Estimates for ideal, clean interfaces

formula & theory & remark & work of separation [J/m²] \\
\hline
CuInTe$_2$(001) [I$\bar{4}$2d] with a PtGe$_2$(110) [Pnnm] overlayer & ML-r²SCAN+rVV10 & this method failed a lab check: work of separation & 1.1 \\